Machine-learning estimates, not calculations

Compound, Space group, Case, Theory, Remark, Result
wurtzite AlN, P63mc, Cd on Al's site next to Hf on Al's site, estimated DFT-HSE06, -, binding energy (positive if they attract) (Cd_Al(-1) + Hf_Al(0) → Cd_Al–Hf_Al(-1)) 0.23 eV
zincblende ZnS, F-43m, substitutional Zr on the Zn site adjacent to substitutional K on the Zn site, ML-predicted DFT-HSE06, shallow levels aren't counted, transition level above valence band (+1/-1) 2.72 eV